Machine-learning estimates, not calculations

surrogate r2SCAN+rVV10 predicts that the interface between Ce(111) and Re-terminated ReB2(0001) (remark: this method has passed no lab check, and failed one on pairs that react) has a work of separation W_sep of 3.9 J/m^2.

surrogate r2SCAN+rVV10 gives tetragonal WSi2(001) deposited on monoclinic Nb6C5(110) a work of separation W_sep of 3.4 J/m^2.

surrogate r2SCAN+rVV10 predicts that orthorhombic YGe3(010) deposited on tetragonal YSi2(101) has a work of separation W_sep of 2.2 J/m^2.

surrogate r2SCAN+rVV10 predicts that P63/mmc NiSb(10-10) on P-62m TaN(10-11) has a work of separation W_sep of 1.6 J/m^2.